Machine-learning estimates, not calculations

## Fm-3m NaCl(110) on R-3m Ba3V2O8(01-12)
surrogate r2SCAN+rVV10 results
work of interfacial separation: 0.87 J/m^2

## rhombohedral nickel subsulfide (101̄1) grown on cubic manganese(II) oxide (100)
surrogate r2SCAN+rVV10 results
remark: this method failed a lab check: work of separation
work of interfacial separation: 0.91 J/m^2

## cubic dititanium carbide (100) grown on tetragonal bismuth oxyfluoride (001)
surrogate r2SCAN+rVV10 results
remark: this method failed a lab check: work of separation
work of interfacial separation: 2.17 J/m^2

## I41/amd Mo2N(001) on Fm-3m BaO(100)
surrogate r2SCAN+rVV10 results
remark: this method failed a lab check: work of separation
work of interfacial separation: 1.08 J/m^2